Wherever a method is named below, the value is a machine-learned estimate of what it would give, not a calculation or measurement. Some random noise has been added.

When the Cr(110)-on-TiB(210) (FeB structure) interface carrying Cl at a dose of 5.1e14 cm^-2 (remark: not checked against measurements) is treated with ML-estimated DFT-r2SCAN, the relaxed separation work (lower of the values for leaving the impurity on the film or on the substrate) is 1.0 J/m2.
System: C at an interstitial site at the plane of contact between Ta$_2$B and Si(110) (remark: an idealized interface); functional: ML-estimated DFT-r2SCAN; minimum segregation energy (interface minus semiconductor interior, at the most favourable site): about -2.85 eV.
The relaxed work of adhesion obtained with ML-estimated r2SCAN+rVV10 for a layer of Sn(100) on a substrate of Hf-terminated HfB$_2$(0001) (aluminium diboride structure) with 8.8 S atoms per square nanometre sandwiched between them (remark: this method has passed no lab check, and failed one on pairs that react) is about 0.49 J/m2.
The ML-estimated DFT-HSE06 functional places the binding energy E_b (positive if bound) for neutral pair from neutral constituents for the complex formed by a substitutional Zr atom and a substitutional Zr atom (Zr_Ge–Zr_Ge) in Ge (germanium) at 1.8 eV.
For reference, the ML-estimated DFT-HSE06 binding energy Eb for neutral defects (positive = bound) for the Zn_i–Nb_Ge center in diamond-cubic germanium (Fd-3m, No. 227) is 1.2 eV.
